Calculated results with some random noise added

approximate r2SCAN meta-GGA run on SnO2 in P42/mnm, Cl migration by the interstitial mechanism, rutile, charge -1 finished: migration energy (E_m) parallel to [0 0 1] = 0.73 eV